Read every value below as a machine-learned estimate of what the stated method would give, not as a calculation or measurement. Some random noise has been added.

With exchange and correlation described by ML-predicted HSE06, the pairwise binding energy for one P atom in place of a host Se atom and substitutional Si on the Se site on neighbouring sites in monolayer MoSe2 (remark: all defects neutral) is 0.7 eV.
Result for an extra vanadium atom on the monolayer and Bi on the S sublattice on neighbouring sites in monolayer MoS2, ML-predicted HSE06 level, binding energy (energy released when two neutral defects form a neutral pair): 0.6 eV.
The ML-predicted r2SCAN+rVV10 functional places the interfacial work of separation for the Ga(010)/molybdenum disilicide-type WSi2(101) interface with a sheet density of 1.1e15 Cl atoms per cm² (remark: this method has passed no lab check, and failed one on pairs that react) at 0.7 J/m2.
Entry for one Ag atom in an interstitial position at an interface site in the Pb/Si(111) stack (remark: an idealized interface): ML-predicted r2SCAN segregation energy (energy change on moving the dopant from inside the semiconductor to its most stable interface site) = -2.6 eV.
For a system consisting of a complex of a single Fe interstitial and one Au atom in an interstitial position at nearest-neighbour separation in cubic BN, the ML-predicted HSE06 pair binding energy (neutral charge states, negative if unbound) is 3.07 eV.
In this work, the work of adhesion (energy per area to part the interface into relaxed surfaces, leaving the impurity where the energy is lower) for the interface between Cu(111) and Pd2Si(10-11) (Fe2P structure) containing a sheet density of 7.0e14 Si atoms per cm² (remark: this method has passed no lab check, and failed one on pairs that react) at the ML-predicted r2SCAN+rVV10 level is 2.49 J/m².
The best-site segregation energy (interface minus semiconductor interior) that ML-predicted r2SCAN assigns to a single As atom replacing Ge where NiSi (MnP type) meets Ge(110) (remark: an idealized interface) is -1.0 eV.
For a complex of an extra Nb atom between lattice sites and La occupying one Sc site at nearest-neighbour separation in bixbyite Sc2O3, the ML-predicted HSE06 defect binding energy (pair and separate parts all uncharged, positive means bound) is 0.8 eV.
The table lists the ML-predicted r2SCAN relaxed interfacial work of separation for the Bi(0001)/NiSi(210) (MnP structure) stack with N at 1/2 monolayer coverage between the layers (remark: not checked against measurements) as about 0.7 J/m².
Estimated interfacial segregation energy for Hf5Si3 (Mn5Si3 type) on Ge(111) with Ga occupying one Ge site at the interface (remark: an idealized interface) (ML-predicted r2SCAN): -1.0 eV.
Modelling a defect pair in GaAs (F-43m) with the As monovacancy next to one Sc atom in place of a host Ga atom with ML-predicted HSE06, one finds that the pair dissociation energy (energy needed to split the neutral pair into isolated neutral defects) is about 1.01 eV.
The value we adopt for the ML-predicted HSE06 stepwise interstitial binding energy of an extra Fe atom between lattice sites bound to a single SnV defect in Ge (Fd-3m) (remark: all defects neutral) is about 3.3 eV.
Method: ML-predicted HSE06; property: neutral binding energy (referenced to the two isolated neutral defects, positive if pairing is favoured); structure: silicon with substitutional Re sitting right next to one Ta atom in an interstitial position; value: 2.5 eV.
Turning to the complex formed when Nb at an interstitial site joins the BeV complex in germanium (remark: all defects neutral), the ML-predicted HSE06 interstitial-to-cluster binding energy amounts to 3.09 eV.
